Compound; Symmetry; Case; Functional; Remark; Result
BaZrGeO5; P-1; (20-3) surface; an ML model of the study of adsorption in HSE06+D4 (starting from r2SCAN's structures); -; HSE06-D4 adsorption energy of OH 1.47 eV
AuSc on amorphous Al2O3; -; -; ML-r²SCAN; a learned potential made the glass; unrelaxed work of adhesion 2.82 J m-2